crystal  space group  functional  remark  result
film of LaCd (100) on lanthanum oxytelluride (103)  -  ML-r2SCAN+rVV10  this method failed a lab check  separation work 1.14 J m⁻²
(112) CaRh5Ga surface  No. 123  ML-r2SCAN meta-GGA  -  E_vac − E_F 4.03 eV